# Learned estimates of DFT results for known or invented materials

With ML-r2SCAN+rVV10, we obtain for the (0001) surface of OsIr2 [P-3m1] a vacuum work function of 5.53 eV.

Calculations on Ibam Ba2ZnSb2(110) on P-4m2 AlInAs2(100) [zincblende (110)] with ML-r2SCAN+rVV10 with HSE06 band edges yield a valence band offset Ev(film) − Ev(substrate) of 0.88 eV.